Estimates for ideal, clean interfaces

P21/m TiS3(001) on R-3m CuAlO2(01-12) by ML-predicted r²SCAN+rVV10 → W_sep 0.4 J/m²
Th(100) on a MgAl2O4(100) substrate by ML-predicted r²SCAN+rVV10 (remark: this method failed a lab check: work of separation) → W_sep 2.2 J/m²